Q: What does ML-r2SCAN give for amorphous C40S16Sc44 (mass density 2.083 g cm⁻³) (remark: a learned potential made the glass)?
A: The zero-frequency dielectric constant is 17.4.

Task: estimate the ML-HSE06 + spin-orbit coupling result for Si0.71875Ge0.28125/Al0.1875Ga0.8125As0.5Sb0.5 on GaAs(001) (remark: this method failed a lab check).
Answer: valence-band offset (first layer minus the second layer) -0.45 eV